Estimates, from a fitted model

The ML-estimated electron affinity of NaHoZnTe3 is on the order of 3.97 eV.